These notes report only estimates from a machine-learned model of what the named methods would give, not calculations or measurements. Some random noise has been added.

Question: For the Ag(111)-on-α-cristobalite-type SiO2(001) interface carrying 0.85 ML of O (remark: this method failed a lab check: a work of adhesion's change between two substrates), what is the separation energy per unit area (after relaxation, impurity kept on the side that minimizes the energy) in surrogate r2SCAN+rVV10? Answer: 1.92 J/m2.
Note on AgMg(110)/rhombohedral MoB2-type MoB2(10-14) with Cl at 2/3 monolayer coverage between film and substrate (remark: not checked against measurements): relaxed separation work (lower of the values for leaving the impurity on the film or on the substrate) with surrogate r2SCAN is 0.3 J/m².
Based on surrogate r2SCAN+rVV10, the film-substrate work of separation (including relaxation, with the impurity remaining on the surface where it is more stable) for the Au(111)/La2O3(0001) (A-type sesquioxide structure) interface after the addition of H at 9.6 atoms per nm² (remark: this method failed a lab check: a work of adhesion's change between two substrates) is estimated at about 0.7 J/m².
Modelling an interface holding 13.7 O atoms per square nanometre between Pt(111) and baddeleyite-type HfO2(-111) (remark: this method failed a lab check: a work of adhesion's change between two substrates) with surrogate r2SCAN+rVV10, one finds that the interfacial work of separation (both surfaces relaxed, impurity retained by the one that binds it more strongly) is 1.49 J/m2.
This section concerns the Cu(111)-on-TiSi-ended Mn5Si3-type Ti5Si3(0001) interface carrying 6.3 atoms/nm² of B (remark: not checked against measurements), whose relaxed adhesion energy (work per area to split the interface, minimized over which surface keeps the impurity) in surrogate r2SCAN is 3.0 J/m2.
Using surrogate r2SCAN, we find that the work of separation (relaxed separated slabs minus the joined interface, per unit area, with the impurity on its preferred side) for an overlayer of Au(001) on Si-ended FeSi-type CoSi(111) with H at a coverage of 0.44 ML at the buried interface (remark: not checked against measurements) is 1.5 J/m².
Based on surrogate r2SCAN, the separation energy per unit area (after relaxation, impurity kept on the side that minimizes the energy) for an interface holding 11.2 atoms/nm² of P between Al3Sc(111) and WSi-ended W5Si3-type W5Si3(110) (remark: not checked against measurements) is estimated at 1.5 J/m².
For the work of separation for Ag(111) bonded to TiO2(110) (rutile structure) with 3.5e14 atoms/cm² of Cl in between (remark: not checked against measurements), the surrogate r2SCAN value is 0.47 J/m².
Based on surrogate r2SCAN, the relaxed work of adhesion for the Pb(001)-on-Ti-ended 211 MAX-type Ti2AlC(0001) interface carrying an amount of C equivalent to 0.62 ML (remark: not checked against measurements) is estimated at about 1.67 J/m2.
The surrogate r2SCAN+rVV10 result for the work of separation (relaxed, with the impurity staying on whichever surface gives the lower energy) of a film of Au(001) on rock salt-type VC(001) with 1.4e15 Mn atoms per square centimetre at the interface (remark: this method has passed no lab check, and failed one on pairs that react) is 3.6 J/m².
